Output of a DFT surrogate for materials that may not exist

rhombohedral As2Se2S in #166, (10-17)-oriented surface, from the bulk band edges by ML-r²SCAN+rVV10 → ionization energy 5.2 eV
Li in Ir at 650 K by ML-r²SCAN → free energy of segregation to grain boundaries -0.4 eV
Ti6GeAs2 in P-3m1 by ML-r²SCAN → shear modulus 68 GPa
triclinic PuCsHCl6 in #2 by ML-r²SCAN+rVV10 → mean electron mass 31 m_e
β-(AlxGa1−x)2O3 (x = 0.75)/β-AlInxGa1−xO3 (x = 0.5) interface on β-Al1.5Ga0.5O3(−201) by an ML model of a dielectric-dependent hybrid + spin-orbit coupling (remark: this method failed a lab check) → hole barrier from the first layer into the second -0.7 eV
triclinic C12H16CuN2O8 in #2 by ML-r²SCAN → static permittivity 4.5
orthorhombic ordered In0.5Al0.5N in #33, interstitial hydrogen by an ML model of the study of a defect (r²SCAN, against HSE06's band edges) (remark: further charges may be stable) → defect's formation energy in mid-gap, under the growth that favours it 0.8 eV
monoclinic Sc8Si8Bi6TeP in #10 by ML-r²SCAN → phonon-limited resistivity at 300 K 28 μΩ cm
orthorhombic Cu2La2O5 in #59, (013)-oriented surface, from the bulk band edges by ML-r²SCAN → ionization energy 4.6 eV
Hf(0001) grown on hexagonal CdS(10-10) by ML-r²SCAN+rVV10 (remark: this method failed a lab check) → work of separation 2.4 J/m²
rhombohedral V3CrSe6 in #146 by ML-r²SCAN → estimated band gap 0.0 eV
orthorhombic BeZnTe2 in #65 by ML-r²SCAN+rVV10 → shear modulus 27 GPa
triclinic Rh6Mn7Zr9Hf3 in #1 by ML-r²SCAN → estimated band gap 0.0 eV
non-crystalline Ge29Si7Te30Se34 (at.%) by ML-r²SCAN (remark: a learned potential made the glass) → static dielectric constant 14
non-crystalline Hf0.82Al0.18O0.935N0.65 by ML-r²SCAN+rVV10 (remark: a learned potential made the glass) → density 9.1 g/cm³
non-crystalline (Ga2O3)0.68(Y2O3)0.32 by an ML model of a learned potential → density 4.6 g/cm³
Ca21ScAl14SbAs28 in P4mm by ML-r²SCAN+rVV10 → mean electron mass 0.6 m_e
AlW–a-Al2O3 interface, interfacial oxygen 2 nm⁻² by ML-r²SCAN (remark: a learned potential made the glass; this method failed a lab check) → effective work function 3.9 eV
LaGaO3(100) covered by Ti(0001) by ML-r²SCAN+rVV10 (remark: this method failed a lab check) → work of separation 3.5 J/m²
monoclinic Ta3Cr2Ge4 in #14 by ML-r²SCAN → plasma frequency 2.3 eV
Ca-ended CaSnO3(010) covered by Co(0001) by ML-r²SCAN+rVV10 with HSE06 band edges → electron barrier 0.5 eV
TiH2 on a GaP(001) substrate by ML-r²SCAN → interface energy 0.7 J/m²
Be3CdTe4 in P-4m2, Cd on Be's site, in the growth that favours it most by ML-r²SCAN+rVV10 with HSE06 band edges (remark: further charges may be stable) → formation energy with Fermi level in mid gap 0.0 eV
cubic CeCa3O4 in #221 by ML-r²SCAN → bulk modulus 120 GPa